ML-r2SCAN meta-GGA predicts that SrAlAsO₅ in No. 15 (remark: without LO-TO splitting) has a highest phonon wavenumber at q = 0 (without LO–TO splitting) of 876 cm^-1.
ML-r2SCAN meta-GGA gives CeScZn2Ge7Ir3 in Cmmm (remark: without LO-TO splitting) a highest phonon wavenumber at q = 0 (without LO–TO splitting) of 289 cm^-1.
ML-r2SCAN meta-GGA gives SrI₂·2H₂O in No. 15 (remark: without LO-TO splitting) a highest phonon wavenumber at q = 0 (without LO–TO splitting) of 3619 cm^-1.
ML-r2SCAN meta-GGA gives Lu₃U₄Cu₃O₁₅ in No. 55 (remark: without LO-TO splitting) a highest phonon wavenumber at q = 0 (without LO–TO splitting) of 701 cm^-1.
ML-r2SCAN meta-GGA predicts that Ba₁₀RuO₁₁ in No. 71 (remark: without LO-TO splitting) has a highest phonon wavenumber at q = 0 (without LO–TO splitting) of 455 cm^-1.
ML-r2SCAN meta-GGA predicts that Ge2Ta2O7 in P31m (remark: without LO-TO splitting) has a highest phonon wavenumber at q = 0 (without LO–TO splitting) of 907 cm^-1.
ML-r2SCAN meta-GGA predicts that Lu6WO12 in R-3 (remark: without LO-TO splitting) has a highest phonon wavenumber at q = 0 (without LO–TO splitting) of 817 cm^-1.
ML-r²SCAN+U gives Na₄Ca₆CrH₆O₁₄ in No. 2 (remark: without LO-TO splitting) a highest phonon wavenumber at q = 0 (without LO–TO splitting) of 3540 cm^-1.
ML-r2SCAN meta-GGA predicts that TlBi(SO4)2 in P-1 (remark: without LO-TO splitting) has a highest phonon wavenumber at q = 0 (without LO–TO splitting) of 1191 cm^-1.
ML-r2SCAN meta-GGA predicts that LiNd₂HO₃ in No. 71 (remark: without LO-TO splitting) has a highest phonon wavenumber at q = 0 (without LO–TO splitting) of 1457 cm^-1.
ML-r2SCAN meta-GGA predicts that LaAuAs in P63/mmc (remark: without LO-TO splitting) has a highest phonon wavenumber at q = 0 (without LO–TO splitting) of 165 cm^-1.
ML-r²SCAN+U gives Al₂CrO₅ in No. 4 (remark: without LO-TO splitting) a highest phonon wavenumber at q = 0 (without LO–TO splitting) of 813 cm^-1.
ML-r²SCAN+rVV10 gives AgIn15Se16S8 in P1 (remark: without LO-TO splitting) a highest phonon wavenumber at q = 0 (without LO–TO splitting) of 337 cm^-1.
ML-r²SCAN+rVV10 predicts that CaMg₅Bi₄ in No. 164 (remark: without LO-TO splitting) has a highest phonon wavenumber at q = 0 (without LO–TO splitting) of 245 cm^-1.
ML-r2SCAN meta-GGA predicts that Cs₂CaH₄ in No. 139 (remark: without LO-TO splitting) has a highest phonon wavenumber at q = 0 (without LO–TO splitting) of 1051 cm^-1.
ML-r2SCAN meta-GGA predicts that Y₂TiO₅ in No. 36 (remark: without LO-TO splitting) has a highest phonon wavenumber at q = 0 (without LO–TO splitting) of 778 cm^-1.
ML-r2SCAN meta-GGA predicts that tristrontium aluminate (Sr₃Al₂O₆) in No. 148 (remark: without LO-TO splitting) has a highest phonon wavenumber at q = 0 (without LO–TO splitting) of 883 cm^-1.
ML-r²SCAN+rVV10 gives ScInTe₃ in No. 160 (remark: without LO-TO splitting) a highest phonon wavenumber at q = 0 (without LO–TO splitting) of 245 cm^-1.
ML-r²SCAN+rVV10 gives SrAg₂GeTeS₃ in No. 1 (remark: without LO-TO splitting) a highest phonon wavenumber at q = 0 (without LO–TO splitting) of 377 cm^-1.
ML-r2SCAN meta-GGA predicts that SrFeF₅ in No. 15 (remark: without LO-TO splitting) has a highest phonon wavenumber at q = 0 (without LO–TO splitting) of 573 cm^-1.
ML-r²SCAN+rVV10 gives Y₂GaBi in No. 63 (remark: without LO-TO splitting) a highest phonon wavenumber at q = 0 (without LO–TO splitting) of 203 cm^-1.
ML-r²SCAN+rVV10 predicts that RbSmSiS₄ in No. 19 (remark: without LO-TO splitting) has a highest phonon wavenumber at q = 0 (without LO–TO splitting) of 572 cm^-1.
ML-r2SCAN meta-GGA gives Ta₄AlGeSb₁₂ in No. 136 (remark: without LO-TO splitting) a highest phonon wavenumber at q = 0 (without LO–TO splitting) of 258 cm^-1.
ML-r2SCAN meta-GGA gives Ba₃HfSe₅ in No. 12 (remark: without LO-TO splitting) a highest phonon wavenumber at q = 0 (without LO–TO splitting) of 226 cm^-1.
ML-r2SCAN meta-GGA gives MgIn2SiAs4 in I-42m (remark: without LO-TO splitting) a highest phonon wavenumber at q = 0 (without LO–TO splitting) of 384 cm^-1.
ML-HSEsol predicts that K₂P₃ in No. 69 (remark: without LO-TO splitting) has a highest phonon wavenumber at q = 0 (without LO–TO splitting) of 543 cm^-1.
ML-r²SCAN+rVV10 predicts that Rb₂SnSe₂S in No. 91 (remark: without LO-TO splitting) has a highest phonon wavenumber at q = 0 (without LO–TO splitting) of 338 cm^-1.
ML-r2SCAN meta-GGA predicts that Ba₂LaCu₃O₆ in No. 123 (remark: without LO-TO splitting) has a highest phonon wavenumber at q = 0 (without LO–TO splitting) of 613 cm^-1.
ML-r2SCAN meta-GGA gives HfSc5In3Ag in P-6m2 (remark: without LO-TO splitting) a highest phonon wavenumber at q = 0 (without LO–TO splitting) of 229 cm^-1.
ML-r2SCAN meta-GGA gives PbBiSe₂F in No. 129 (remark: without LO-TO splitting) a highest phonon wavenumber at q = 0 (without LO–TO splitting) of 271 cm^-1.
ML-r²SCAN+U predicts that BaFe₄O₉ in No. 13 (remark: without LO-TO splitting) has a highest phonon wavenumber at q = 0 (without LO–TO splitting) of 762 cm^-1.
ML-r²SCAN+rVV10 gives Ba₂Cu₂ThS₅ in No. 190 (remark: without LO-TO splitting) a highest phonon wavenumber at q = 0 (without LO–TO splitting) of 346 cm^-1.